To the reader: each result here is what a machine-learned model estimates the named functional would give, not a calculation or measurement. Some random noise has been added.

We consider the Ag_Hf–Mo_i center in monoclinic hafnium oxide (#14), for which the ML-estimated HSE06 binding energy E_b (neutral pair from neutral constituents, isolated defects minus complex) is 6.57 eV.
Q: What is the ML-estimated HSE06 pair dissociation energy (energy needed to split the neutral pair into isolated neutral defects) for a defect pair in monolayer MoSe$_2$ with fluorine occupying one Se site next to cadmium on the Mo sublattice? A: about 2.63 eV.
Here the pairing energy (> 0 is attractive) for neutral defects for the silicon-oxygen pair (Si_Ga–O_As) in GaAs is given by ML-estimated HSE06 as 0.2 eV.
ML-estimated HSE06 association energy (> 0 is attractive) for neutral pair from neutral constituents for a defect pair of a Si dopant on an O site and F in an interstitial position in ferroelectric orthorhombic HfO2: about 2.7 eV.
The ML-estimated HSE06 E$_{bind}$ for neutral defects (energy released on pairing) for a vacancy of O next to C on O's site in ceria (CeO2) (Fm-3m) is 2.04 eV.
For the complex formed by interstitial Pd and interstitial Ta in ceria (cerium(IV) oxide), the ML-estimated HSE06 E_b (isolated defects minus complex) for neutral pair from neutral constituents is 1.0 eV.
Turning to Au on B's site next to Br on N's site in h-BN (P63/mmc), the ML-estimated HSE06 pair binding energy (energy cost of separating the pair) for neutral defects amounts to 7.6 eV.
Note that the ML-estimated HSE06 complex binding energy (neutral defects, energy released on pairing) for the (Cr_{Ga}–Cd_{Ga}) defect complex in beta-Ga2O3 (C2/m, No. 12) is 1.5 eV.
Method: ML-estimated HSE06; property: E<sub>bind</sub> (positive means attraction) for neutral defects; structure: the iron–palladium complex (Fe<sub>Si</sub>–Pd<sub>i</sub>) in 4H-SiC (P6<sub>3</sub>mc); value: 4.42 eV.
The ML-estimated HSE06 E_bind (positive means attraction) for neutral defects for a vacancy on the zinc sublattice neighboring the hydrogen interstitial in zinc-blende SeZn (F-43m) is 3.3 eV.
